Estimates, from a fitted model

For each compound: ML-estimated polycrystalline bulk modulus [GPa]; ML-estimated highest phonon frequency [cm⁻¹]
silicon dicarbide 240 1081
WMo0.6Si1.4Se6 36.4 513
Ni0.1Co0.9S2 96 426
Al0.08V1.92Zn2O7 (No. 15) 61 965
CsNbSb2O8 61 944
cadmium monochloride 23.1 232
Al2Rh3HO8 202 1258
Cr3In8S13 50 357